Q: What does ML-r²SCAN give for the (010) surface of Al2AsP (Pmc21)?
A: The valence band maximum below the vacuum level is 5.74 eV.

Task: estimate the ML model of the study of adsorption in HSE06+D4 (starting from r2SCAN's structures) result for the (112) facet of CaAl2Se4 (No. 70).
Answer: ΔE_ads of O (HSE06-D4) 0.74 eV

Task: estimate the ML-HSE06 result for Nb7V8AsO32 (No. 1).
Answer: clamped-ion dielectric permittivity ε(∞) 5.99

Q: What does ML-HSE06 + SOC give for an In0.25Ga0.75As0.4375P0.5625/In0.5Al0.1875Ga0.3125As0.5625P0.4375 heterostructure, pseudomorphic on InP(001) (remark: this method failed a lab check)?
A: The conduction band lineup (second layer measured from the first layer) is 0.03 eV.

Task: estimate the ML-r2SCAN+rVV10 result for Ca2AsI(10-14) covered by LiBr(100) (remark: this method failed a lab check).
Answer: W_sep 0.46 J/m²

Q: What does ML-r2SCAN+U give for BaSr2Fe2O6 (No. 139) (remark: without LO-TO splitting)?
A: The highest Γ-point phonon frequency is 629 cm⁻¹.

Q: What does ML-r²SCAN give for YLa(TbO3)2 (No. 19)?
A: The clamped-ion dielectric permittivity ε(∞) is 4.16.

Task: estimate the ML-r2SCAN+rVV10 result for Na2ThP2 (No. 164).
Answer: effective mass of holes 1.18 mₑ

Task: estimate the ML-r2SCAN+rVV10 result for R-3c InBO3(10-14) on Pnma InSbS3(001) (remark: this method failed a lab check).
Answer: W_sep 0.43 J/m²

Task: estimate the ML-r2SCAN+rVV10 with HSE06 band edges result for Ni3Sn4(001) on an InGaO3(11-20) substrate (remark: this method failed a lab check).
Answer: Schottky barrier height for electrons 0.20 eV

Task: estimate the ML-r²SCAN result for the (010) surface of Na3ScF6 (P21/c) (from the bulk band edges).
Answer: valence band maximum below the vacuum level 9.34 eV

Task: estimate the ML-r²SCAN result for Y18Zn5Co3Bi7 (I41/amd).
Answer: enthalpy of formation -0.64 eV per atom

Q: What does ML-r²SCAN give for BaHf15O31 (No. 1)?
A: The conduction-band effective mass is 4.8 mₑ.

Task: estimate the ML-r2SCAN with HSE06 band edges result for nitrogen at the oxygen position (N(O)) in SrZnO2 (No. 62) (remark: further charges may be stable).
Answer: (+1/0) level relative to the valence band maximum 0.85 eV

Task: estimate the ML-r2SCAN with HSE06 band edges result for germanium at the phosphorus position (Ge(P)) in RuAsP (No. 31) (remark: further charges may be stable).
Answer: (0/-1) level relative to the valence band maximum 0.07 eV

Task: estimate the ML-r²SCAN result for the (010) facet of Zr4Fe3Sn18Ir10 (No. 6).
Answer: workfunction 4.41 eV

Task: estimate the ML-HSE06 result for Cs4TbScAg2Br12 (No. 225) (remark: 4f levels left out).
Answer: estimated E_gap 3.96 eV

Q: What does ML-r²SCAN give for a-SrNbOx (Sr:Nb = 62:38) (remark: a learned potential made the glass)?
A: The static relative permittivity εr is 14.5.

Task: estimate the ML-r2SCAN+U result for PdSi2(InO4)2 (No. 2).
Answer: incompressibility 125 GPa

Task: estimate the ML-r2SCAN+rVV10 result for a-Si–C–O (17 at.% Si, 71 at.% C and 12 at.% O, 2.307 g/cc) (remark: a learned potential made the glass).
Answer: Young's modulus 188 GPa

Task: estimate the ML-r²SCAN result for Zr6Ir16Si7 (Fm-3m).
Answer: room-temperature resistivity 94 uOhm cm

Q: What does ML-r²SCAN give for the (010) surface of ZrThO4 (Cmm2)?
A: The valence band maximum below the vacuum level is 6.86 eV.

Task: estimate the ML-r2SCAN with HSE06's shift result for amorphous Pb64Ca26B10 oxide (remark: a learned potential made the glass; this method failed a lab check).
Answer: estimated optical gap E_opt from Tauc extrapolation 2.68 eV

Task: estimate the ML-r2SCAN+rVV10 with HSE06 band edges result for NiAl(110) on MgAl2O4(001) (spinel structure).
Answer: Schottky barrier height for electrons 3.29 eV